Predictions of a model fitted to DFT for materials that may not exist (not first-principles results)

ML-r²SCAN+U run on Ag6 Cr5 Cu4 O30 P5 in C2/m, #12 finished: me* = 12.8 mₑ
ML-HSE06 hybrid DFT run on As1 Cs2 Nb1 O6 in R3̄, #148 finished: electronic dielectric constant = 3.51
an ML model of the study of adsorption in HSE06+D4 (starting from r²SCAN's structures) run on (0001)-oriented C1 Si1 Ta2 surface in P6₃/mmc, #194 finished: ΔE_ads of H (HSE06-D4) = -1.35 eV
ML-r²SCAN+rVV10 with HSE06 band edges run on Co₂MnGe (111) [Fm3̄m]/MgMoN₂ (101̄0) [P6₃/mmc] stack (remark: this method failed a lab check) finished: Schottky barrier Φn = 1.39 eV
ML-r²SCAN+rVV10 run on C₁₀H₂Cl₄ in P2₁/c, #14 finished: hole effective mass = 5.0 mₑ
ML-HSE06 with spin–orbit coupling run on ZnSe/Zn0.3125Cd0.625Mg0.0625S0.6875Se0.3125 on InAs0.0625P0.9375(110) (remark: this method failed a lab check) finished: ΔEv (ZnSe relative to Zn₀.₃₁₂₅Cd₀.₆₂₅Mg₀.₀₆₂₅S₀.₆₈₇₅Se₀.₃₁₂₅) = 0.43 eV
ML-r2SCAN meta-GGA run on Pt₃Ag/amorphous SiO₂ stack (remark: a learned potential made the glass) finished: unrelaxed W_sep = 0.41 J m-2
ML-HSE06 hybrid DFT run on F45 Na4 Pr3 Zr8 in P2₁/m, #11 finished: electronic dielectric constant = 2.29
ML-r²SCAN with HSE06's shift run on glassy 65.8GeO₂–24.2Ta₂O₅–10.1Nb₂O₅ (mol%) (remark: a learned potential made the glass; this method failed a lab check) finished: predicted optical band gap (Tauc) = 4.73 eV
ML-r2SCAN meta-GGA run on amorphous Si47Al33Mg11Ti9 oxide (remark: a learned potential made the glass) finished: formation energy E_f = -3.00 eV atom⁻¹
ML-r²SCAN+rVV10 with HSE06 band edges run on CdSe (101̄0) [P6₃mc]/Ba₅Nb₄O₁₅ (0001) [P3̄m1] interface finished: ΔEv (CdSe relative to Ba₅Nb₄O₁₅) = 1.61 eV
ML-r2SCAN meta-GGA run on B4 Sc1 W2 in Immm, #71 finished: modulus of elasticity in shear = 227 GPa
ML-r2SCAN meta-GGA run on TiRhCuGa in F-43m finished: bulk modulus B0 = 181 GPa
ML-r2SCAN meta-GGA run on InAsO2S2 in I4 finished: r2SCAN high-frequency relative permittivity = 4.50
ML-r2SCAN meta-GGA run on Al2 Ca1 Ga2 O8 Sr1 in P1̄, #2 finished: me* = 0.42 mₑ
ML-r²SCAN with HSE06 band edges run on SrSn4O9 in P-6c2, F on O's site (remark: further charges may be stable) finished: trap level Et − Ev (0/1−) = 3.57 eV
ML-r²SCAN+rVV10 run on 2L-MoCdSeO₆ (remark: this method failed a lab check) finished: W_sep = 0.509 J m-2
ML-r²SCAN+rVV10 run on (303̄2)-oriented Cd1 Ge2 Mg6 surface in P6̄2m, #189 finished: surface energy per unit area = 0.84 J m-2
ML-r²SCAN+rVV10 run on C₁₀H₁₆As₁₀S₂In in C2/c, #15 finished: hole effective mass = 4.5 mₑ
ML-r²SCAN+rVV10 with HSE06 band edges run on Zr (0001) on a diamond-structured C (111) substrate finished: Schottky barrier Φn = 3.98 eV
ML-r²SCAN+rVV10 run on ordered Ga₀.₅Al₀.₅Sb in R3m, #160, absolute temperature 300 K finished: kL (no isotope scattering) = 41 W/m·K
ML-r²SCAN with HSE06 band edges run on silver tantalate in R3̄c, #167, W replacing Ta (remark: further charges may be stable) finished: trap level Et − Ev (1+/0) = 2.98 eV
ML-HSE06 hybrid DFT run on (101̄0)-oriented K2 Mg2 O7 Si2 surface in P3̄1m, #162, from the bulk band edges finished: VBM depth below vacuum = 5.08 eV
ML-r2SCAN meta-GGA run on O1 Zn1 Zr3 in Cmcm, #63 finished: predicted energy band gap = 0.00 eV